Properties predicted by machine learning for real and hypothetical materials (not simulated directly):

ML-r2SCAN run on orthorhombic Gd₃YO₆ (space group Cmc2₁, No. 36), temperature: 300 K finished: heat capacity weighted anharmonic linewidth percent of frequency = 2.63
ML-r²SCAN+rVV10 run on CdGa2Se4 (space group I-4), at 300 K finished: heat capacity weighted anharmonic linewidth percent of frequency = 0.99
ML-r2SCAN run on orthorhombic Sn₂PN₃ (space group Cmc2₁, No. 36), temperature: 300 K finished: heat capacity weighted anharmonic linewidth percent of frequency = 1.08
ML-r²SCAN+rVV10 run on orthorhombic CsErGeS₄ (space group P2₁2₁2₁, No. 19), temperature: 300 K finished: heat capacity weighted anharmonic linewidth percent of frequency = 2.19
ML-r2SCAN run on cubic Ba₂SrSO₆ (space group Fm3̄m, No. 225), temperature: 300 K finished: heat capacity weighted anharmonic linewidth percent of frequency = 2.45
ML-r2SCAN run on orthorhombic Ga₅O₆(GdO₃) (space group Cmc2₁, No. 36), temperature: 300 K finished: heat capacity weighted anharmonic linewidth percent of frequency = 2.67
ML-r2SCAN run on tetragonal SrUO₂N (space group I4/mcm, No. 140), temperature: 300 K finished: heat capacity weighted anharmonic linewidth percent of frequency = 3.38
ML-r²SCAN+U run on triclinic MnGeTeO₆ (space group P1, No. 1), temperature: 300 K finished: heat capacity weighted anharmonic linewidth percent of frequency = 1.34